- scandium iron silicide (Sc$_{2}$FeSi$_{3}$) (Cm): ML-r²SCAN reflectivity (450 nm) 49.3 %